Estimated by a model fitted to DFT

| Crystal | Method | Remark | Interfacial work of separation [J/m^2] |
|---|---|---|---|
| Rh(001) on MoO2(010) (tugarinovite structure) | ML-predicted r2SCAN+rVV10 | this method has passed no lab check, and failed one on pairs that react | 2.32 |
| Pm$\bar{3}$m RuAl(110)/Pm$\bar{3}$n Nb$_3$Sn(100) junction | ML-predicted r2SCAN+rVV10 | - | 3.89 |